formula; space group; system; method; remark; result
Ti-Au-Cu compound Ti6AuCu; Pm-3; (210) face; ML-PBEsol; -; work function 3.96 eV
Ba3Te2O9; P63/mmc; Ru_Ba, at the allowed chemical potentials that minimize its formation energy; ML-r2SCAN with HSE06 band edges; further charges may be stable; formation energy with Fermi level in mid gap 3.33 eV